Predictions of a model fitted to DFT:

Calculations on the β-Ga1.5Al0.5O3/β-Al1.25In0.5Ga0.25O3 interface, (−201) orientation, at the in-plane lattice constant of β-Al0.75In0.5Sc0.75O3 with an ML model of a dielectric-dependent hybrid + spin-orbit coupling (remark: this method failed a lab check) yield a ΔEv (first layer relative to the second layer) of -0.03 eV.
Calculations on the β-Ga1.25Al0.75O3/β-Ga0.75Al1.25O3 interface, (−201) orientation, at the in-plane lattice constant of β-Ga2O3 with an ML model of a dielectric-dependent hybrid + spin-orbit coupling (remark: this method failed a lab check) yield a ΔEv (first layer relative to the second layer) of 0.16 eV.
Calculations on the PbSn0.25Zr0.75O3/Sr0.5Ba0.5HfO3 interface, (001) orientation, at the in-plane lattice constant of YAl0.25Lu0.75O3 with an ML model of a dielectric-dependent hybrid + spin-orbit coupling (remark: this method failed a lab check) yield a ΔEv (first layer relative to the second layer) of 1.11 eV.
Calculations on the BiScO3/CaSnO3 interface, (001) orientation, at the in-plane lattice constant of NaNbO3 with an ML model of a dielectric-dependent hybrid + spin-orbit coupling (remark: this method failed a lab check) yield a ΔEv (first layer relative to the second layer) of 1.77 eV.
With an ML model of a dielectric-dependent hybrid + spin-orbit coupling, we obtain for the Ba0.5Sr0.5Ti0.5Ge0.5O3/KNb0.75Ta0.25O3 interface, (001) orientation, at the in-plane lattice constant of SrTiO3 (remark: this method failed a lab check) a ΔEv (first layer relative to the second layer) of 0.21 eV.
Calculations on the Pb0.5Ba0.5TiO3/SrZrO3 interface, (001) orientation, at the in-plane lattice constant of SrTiO3 with an ML model of a dielectric-dependent hybrid + spin-orbit coupling (remark: this method failed a lab check) yield a ΔEv (first layer relative to the second layer) of 1.44 eV.
With an ML model of a dielectric-dependent hybrid + spin-orbit coupling, we obtain for BaZr0.25Hf0.75O3/AgNb0.25Sb0.75O3 on KTaO3(001) (remark: this method failed a lab check) a ΔEv (first layer relative to the second layer) of -0.81 eV.
With an ML model of a dielectric-dependent hybrid + spin-orbit coupling, we obtain for the BaTiO3/KSbO3 interface, (001) orientation, at the in-plane lattice constant of Ba0.5Sr0.5Hf0.25Sn0.75O3 (remark: this method failed a lab check) a ΔEv (first layer relative to the second layer) of 0.43 eV.